ML estimates for known or invented materials:

1. TbAgS2 in P21/c: ML-r2SCAN refractive index 2.75
2. BLiSe2 in I-42d: ML-r²SCANh, of the electrons alone, at long wavelengths refractive index 2.36
3. ordered Ba0.6Sr0.4AgBiO3 in C2/c: ML-HSE06 refractive index 2.15
4. LiSbO2 in P63/mmc: ML-r2SCAN refractive index 2.13
5. Ba2CaCd3Te6 in C2/m: ML-HSE06 refractive index 2.66
6. B3O6Ti in P63cm: ML-r2SCAN refractive index 1.69
7. As2BaCd3P6Sr2 in P-3m1: ML-r²SCAN and r²SCAN+rVV10 refractive index 3.11
8. Cs2F6TlY in Fm-3m: ML-HSE06 refractive index 1.531
9. Cu2Hf2MnO8 in P-1: ML-HSE06, on the structure from r²SCAN+U, of the electrons alone, at long wavelengths refractive index 2.23
10. SmYO3 in Pnma: ML-PBE0, of the electrons alone, at long wavelengths refractive index 1.97
11. SSeY in Immm: ML-HSE06 refractive index 2.55
12. MoO3 in P31m: ML-r²SCAN, of the electrons alone, at long wavelengths refractive index 2.25
13. F7NiRbZr in Cmcm: ML-PBEsol+U, of the electrons alone, at long wavelengths refractive index 1.548
14. In3Co2Ag15P10O40 in C2/c: ML-r2SCAN refractive index 1.95
15. SO3 (sulfuric anhydride) in P212121: ML-HSE06 refractive index 1.553
16. NaInO2 (sodium indate) in R-3m: ML-r2SCAN refractive index 1.88
17. FO4PrSe in C2/m: ML-r2SCAN refractive index 1.657
18. Mg39O40Pb in P-1: ML-HSE06 refractive index 1.78
19. FeMg2O6Ta in P21/c: ML-HSE06 refractive index 2.12
20. Mg2O6PTa in R3: ML-HSE06 refractive index 1.91
21. InMgP4 in C2: ML-HSEsol, of the electrons alone, at long wavelengths refractive index 3.13
22. Mg2V2O7 (magnesium pyrovanadate) in P21/c: ML-HSE06 refractive index 1.86
23. HfLu2Mg6O15Sn2 in Fd-3m: ML-HSE06 refractive index 1.83
24. O3RbSb in Amm2: ML-r²SCAN, of the electrons alone, at long wavelengths refractive index 1.84